At the ML-DD-r2SCANH with spin-orbit coupling level, Tl2Ag2US4 (C2/m) shows a predicted band gap of 1.7 eV.